Surrogate-model predictions

Task: estimate the estimated hybrid DFT (HSE06) result for an O_N-Br_N pair in hexagonal boron nitride (remark: shallow levels aren't counted).
Answer: transition level above valence band (+1/0) 4.59 eV

Task: estimate the ML-predicted hybrid DFT (HSE06) result for Ga on Al's site next to interstitial Cu in theta-Al2O3 (space group C2/m) (remark: shallow levels aren't counted).
Answer: transition level above valence band (+1/-1) 5.72 eV

Q: What does ML-hybrid DFT (HSE06) give for Nb on Zr's site next to Zn on Zr's site in monoclinic ZrO2 (space group P21/c) (remark: shallow levels aren't counted)?
A: The transition level above valence band (-1/-2) is 4.25 eV.

Q: What does estimated hybrid DFT (HSE06) give for N on O's site next to interstitial Be in monoclinic HfO2 (space group P21/c) (remark: shallow levels aren't counted)?
A: The transition level above valence band (+1/-1) is 4.82 eV.

Task: estimate the ML-estimated hybrid DFT (HSE06) result for C on Se's site next to Hf on W's site in 2H-WSe2 (space group P63/mmc) (remark: shallow levels aren't counted).
Answer: transition level above valence band (0/-1) 0.25 eV

Task: estimate the ML-hybrid DFT (HSE06) result for a Re_Hf-Br_O pair in ordered Hf0.5Zr0.5O2 (space group Pc, #7) (an ordered alloy) (remark: shallow levels aren't counted).
Answer: transition level above valence band (+3/+2) 2.46 eV

Q: What does estimated hybrid DFT (HSE06) give for a Te_N-Ga_Si pair in β-trisilicon tetranitride (remark: shallow levels aren't counted)?
A: The transition level above valence band (0/-2) is 5.2 eV.

Task: estimate the estimated hybrid DFT (HSE06) result for a Fe_i-N_O pair in anatase titanium(IV) oxide (remark: shallow levels aren't counted).
Answer: transition level above valence band (+7/+1) 1.9 eV

Task: estimate the surrogate hybrid DFT (HSE06) result for a Ti_Ga-Ta_Ga pair in 3C-gallium monophosphide (remark: shallow levels aren't counted).
Answer: transition level above valence band (0/-1) 1.91 eV

Q: What does ML-predicted hybrid DFT (HSE06) give for a V_Ge-Sc_Ge pair in rutile germanium(IV) oxide (remark: shallow levels aren't counted)?
A: The transition level above valence band (-1/-3) is 1.97 eV.

Q: What does estimated hybrid DFT (HSE06) give for Cu on Ca's site next to Ti on Ca's site in CaF2 (space group Fm-3m) (remark: shallow levels aren't counted)?
A: The transition level above valence band (+2/+1) is 2.79 eV.

Task: estimate the ML-estimated hybrid DFT (HSE06) result for a H_i-Sc_Si pair in 4H-carborundum (remark: shallow levels aren't counted).
Answer: transition level above valence band (0/-2) 2.62 eV

Task: estimate the estimated hybrid DFT (HSE06) result for a N_i-F_i pair in bixbyite diindium trioxide (remark: shallow levels aren't counted).
Answer: transition level above valence band (-1/-2) 2.59 eV

Task: estimate the ML-predicted hybrid DFT (HSE06) result for a Cr_i-V_In pair in zincblende indium monophosphide (remark: shallow levels aren't counted).
Answer: transition level above valence band (+1/0) 0.16 eV

Task: estimate the ML-estimated hybrid DFT (HSE06) result for a Nb_Si-N_O pair in α-quartz silicon(IV) oxide (remark: shallow levels aren't counted).
Answer: transition level above valence band (+2/+1) 0.05 eV

Task: estimate the ML-predicted hybrid DFT (HSE06) result for a Be_i-Al_N pair in wurtzite aluminium nitride (remark: shallow levels aren't counted).
Answer: transition level above valence band (+2/+1) 2.57 eV